Q: What does ML-DFT-r2SCAN give for the (01-12) surface of Ba24Pt3Ti20GeO72 in P3m1 (from the bulk band edges)?
A: The IP is 4.94 eV.

Task: estimate the ML-DFT-HSE06 result for Sr4Hf3O10 (105) in I4/mmm, No. 139 (from the bulk band edges).
Answer: IP 5.54 eV

Task: estimate the ML-DFT-r2SCAN result for LiYGe2O6 (11-1) in C2/c, No. 15 (from the bulk band edges).
Answer: IP 7.63 eV

Q: What does ML-DFT-r2SCAN give for tetragonal Ba2MgSi2O7 (001) (from the bulk band edges)?
A: The IP is 3.13 eV.